Machine-learning estimates, not calculations

| compound | theory | remark | ideal work of separation (W_sep) [J/m^2] |
|---|---|---|---|
| Pm3̄n Nb₃Au(111) on top of Pm3̄n W(111) | ML-predicted r²SCAN+rVV10 | - | 6.4 |
| Cmcm CaAg(001) on F-43m InP(110) | ML-predicted r²SCAN+rVV10 | this method failed a lab check: work of separation | 1.6 |
| Pm-3m Ti3AlC(110) on Pm-3m ScAl3(100) | ML-predicted r²SCAN+rVV10 | - | 3.4 |
| Fm-3m Ir(100) on Pnma BaCl2(100) | ML-predicted r²SCAN+rVV10 | this method failed a lab check: work of separation | 0.8 |
| Immm Sr2PdO3(001) on P63mc CdS(0001)A | ML-predicted r²SCAN+rVV10 | - | 0.8 |
| Pm3̄m Cu₃Au(111) on top of R3̄c Ti₂O₃(0001) | ML-predicted r²SCAN+rVV10 | - | 2.1 |
| Pm-3m HoHg(110) on Pnma YF3(010) | ML-predicted r²SCAN+rVV10 | this method failed a lab check: work of separation | 0.8 |
| I4/mmm TiH2(101) on F-43m TbNiSb(110) | ML-predicted r²SCAN+rVV10 | this method failed a lab check: work of separation | 1.8 |